# Neural-network predictions for real and hypothetical materials (not calculations)

[ML-HSE06 hybrid DFT] UO2At (Cmcm): estimated Eg^dir = 1.78 eV
[ML-HSE06+D3] Rb7AsTe2 (P63/mmc): estimated Eg^dir = 0.96 eV
[ML-r²SCAN+rVV10] Cd2ScAlSe5 (Cmc2_1): estimated Eg^dir = 1.82 eV
[ML-HSE06+D3] Tl4Fe3F10 (I4/mmm): estimated Eg^dir = 2.95 eV
[ML-r2SCAN meta-GGA] ZnF2 (zinc fluoride) (R3): estimated Eg^dir = 4.50 eV
[ML-HSE06 hybrid DFT] BaZnMnSe3 (Cmcm): estimated Eg^dir = 2.55 eV
[ML-r2SCAN meta-GGA] Ba10Sr5Ga18O42 (Cc): estimated Eg^dir = 3.52 eV
[ML-HSE06 hybrid DFT] ZrNb2O7 (Pa-3): estimated Eg^dir = 4.95 eV
[ML-r²SCAN+rVV10] CsRbKAuPb3Sn (Pmn2_1): estimated Eg^dir = 0.79 eV
[ML-HSE06 hybrid DFT] K12At2Se3I12Br4 (I4/mmm): estimated Eg^dir = 2.37 eV
[ML-HSE06 hybrid DFT] Hg3I4Cl2 (C2/m): estimated Eg^dir = 2.76 eV
[ML-r²SCANh] NiNp3O6 (Pc): estimated Eg^dir = 1.49 eV
[ML-r²SCAN+rVV10] KRb3Ca2Cl8 (P6_122): estimated Eg^dir = 5.62 eV
[ML-r²SCAN+rVV10] C12H14N4O8P2 (P-1): estimated Eg^dir = 3.28 eV
[ML-r2SCAN meta-GGA] Cr3Ga4RhO12 (P43212): estimated Eg^dir = 1.99 eV
[ML-HSEsol] ZnBeThTiN4 (Pmc2_1): estimated Eg^dir = 2.95 eV